A fitted model's guesses for materials that may not exist (not first-principles results)

- MgCN2 (R-3m): ML-r²SCAN, quasi-harmonic to first order mean linear thermal expansion at 300 K by r2SCAN 10.9 10⁻⁶/K
- SiTe<sub>2</sub> (#194): ML-r²SCAN+rVV10 mean linear thermal expansion at 300 K 15.0 ppm/K
- Ba<sub>3</sub>SrIn<sub>12</sub>Ir<sub>8</sub> (#63): ML-r2SCAN meta-GGA mean linear thermal expansion at 300 K 11.4 ppm/K
- Sr<sub>2</sub>PtGe<sub>3</sub> (#25): ML-r²SCAN, quasi-harmonic to first order mean linear thermal expansion at 300 K by r2SCAN 13.2 10⁻⁶/K
- ScSi<sub>2</sub> (#191): ML-r2SCAN meta-GGA mean linear thermal expansion at 300 K 17.3 ppm/K
- Rb<sub>5</sub>Ti<sub>6</sub>P<sub>2</sub>H<sub>3</sub>O<sub>21</sub> (#62): ML-r²SCAN, quasi-harmonic to first order mean linear thermal expansion at 300 K by r2SCAN 13.6 10⁻⁶/K
- RaY2O4 (radium yttrium oxide) (Fd-3m): ML-r²SCAN, quasi-harmonic to first order mean linear thermal expansion at 300 K by r2SCAN 6.5 10⁻⁶/K
- VTe2 (C2/m): ML-r²SCAN+rVV10 mean linear thermal expansion at 300 K 15.9 ppm/K
- Sn3MnCu4 (P21/m): ML-r2SCAN meta-GGA mean linear thermal expansion at 300 K 17.9 ppm/K
- Pt4Se (P-421c): ML-r2SCAN meta-GGA mean linear thermal expansion at 300 K 10.7 ppm/K
- Cu3AuIn (C2/m): ML-r²SCAN, quasi-harmonic to first order mean linear thermal expansion at 300 K by r2SCAN 18.5 10⁻⁶/K
- YCo9Si2Ni3 (Pbam): ML-r2SCAN meta-GGA mean linear thermal expansion at 300 K 11.4 ppm/K
- Be4Se3S (P-31m): ML-r2SCAN meta-GGA mean linear thermal expansion at 300 K 8.8 ppm/K
- MnIr2Al4 (R-3m): ML-r²SCAN, quasi-harmonic to first order mean linear thermal expansion at 300 K by r2SCAN 8.2 10⁻⁶/K
- ZrNi<sub>2</sub>Ge<sub>2</sub> (#139): ML-r2SCAN meta-GGA mean linear thermal expansion at 300 K 11.1 ppm/K
- Ta<sub>2</sub>NbB<sub>2</sub> (#131): ML-r2SCAN meta-GGA mean linear thermal expansion at 300 K 5.0 ppm/K
- MnSi (P213): ML-r2SCAN meta-GGA mean linear thermal expansion at 300 K 9.8 ppm/K
- Ta<sub>3</sub>Ir<sub>4</sub>Pd (#123): ML-r²SCAN, quasi-harmonic to first order mean linear thermal expansion at 300 K by r2SCAN 7.1 10⁻⁶/K
- LiTi<sub>3</sub>B<sub>8</sub> (#191): ML-r²SCAN, quasi-harmonic to first order mean linear thermal expansion at 300 K by r2SCAN 6.8 10⁻⁶/K
- YbIrAl<sub>2</sub> (#63): ML-r²SCAN, quasi-harmonic to first order mean linear thermal expansion at 300 K by r2SCAN 10.1 10⁻⁶/K
- CaTe<sub>2</sub> (#139): ML-r2SCAN meta-GGA mean linear thermal expansion at 300 K 20.7 ppm/K
- Na<sub>2</sub>Mo<sub>2</sub>O<sub>7</sub> (#88): ML-r²SCAN+U mean linear thermal expansion at 300 K 21.2 ppm/K
- Zr<sub>3</sub>NbHf<sub>4</sub> (#166): ML-r²SCAN, quasi-harmonic to first order mean linear thermal expansion at 300 K by r2SCAN 7.0 10⁻⁶/K
- La15CuAu3 (P2): ML-r²SCAN, quasi-harmonic to first order mean linear thermal expansion at 300 K by r2SCAN 11.5 10⁻⁶/K